{"compound": "TiTaN2", "space_group": "P6_3/mmc", "system": "(10-11)-oriented surface", "method": "ML-r2SCAN", "work function φ [eV]": 3.55}